Rough figures, taken from calculations and perturbed at random.

The approximate r2SCAN+rVV10 with HSE06 band edges data give the electron barrier from antimonene into phosphorene for phosphorene on antimonene as -0.53 eV.
The approximate r2SCAN+rVV10 with HSE06 band edges result for the electron barrier from GaSe into CdI₂ of a cadmium iodide/gallium selenide heterobilayer is about -0.16 eV.
Density functional theory with approximate r2SCAN+rVV10 with HSE06 band edges puts the electron barrier from HfNBr into MgAl₂S₄ for a magnesium thioaluminate/hafnium nitride bromide heterobilayer at about 1.43 eV.
The approximate r2SCAN+rVV10 with HSE06 band edges data give the electron barrier from PtTe₂ into ZrSe₃ for a zirconium triselenide/platinum ditelluride heterobilayer (remark: unreliable, as it has next to no gap) as about -0.2 eV.
The table lists the approximate r2SCAN+rVV10 with HSE06 band edges electron barrier from MoSTe into ZrSeS for ZrSeS on MoSTe (remark: unreliable, as it has next to no gap) as -1.25 eV.
In approximate r2SCAN+rVV10 with HSE06 band edges, the electron barrier from Bi₂Te₂Se into BiOCl associated with a bismuth oxychloride/Bi₂Te₂Se heterobilayer is about 0.3 eV.
The approximate r2SCAN+rVV10 with HSE06 band edges value of the electron barrier from Cu₂WS₄ into ZrS₃ for a zirconium trisulfide/copper tungsten sulfide heterobilayer is about -1.01 eV.
The predicted electron barrier from MoTeS into PtTeSe for a PtTeSe/MoTeS heterobilayer, using approximate r2SCAN+rVV10 with HSE06 band edges, is about 0.33 eV.
This section concerns a PtSeS/platinum disulfide heterobilayer, whose electron barrier from PtS₂ into PtSeS in approximate r2SCAN+rVV10 with HSE06 band edges is -0.5 eV.
Q: What is the approximate r2SCAN+rVV10 with HSE06 band edges electron barrier from PtSSe into MoTeSe for a MoTeSe/PtSSe heterobilayer? A: -0.09 eV.
Q: What is the approximate r2SCAN+rVV10 with HSE06 band edges electron barrier from GaSe into HfSe₂ for a hafnium diselenide/gallium selenide heterobilayer? A: about -1.72 eV.
The electron barrier from SnS₂ into Mg(OH)₂ that approximate r2SCAN+rVV10 with HSE06 band edges assigns to Mg(OH)2 on SnS2 (remark: unreliable, as it has next to no gap) is 3.54 eV.
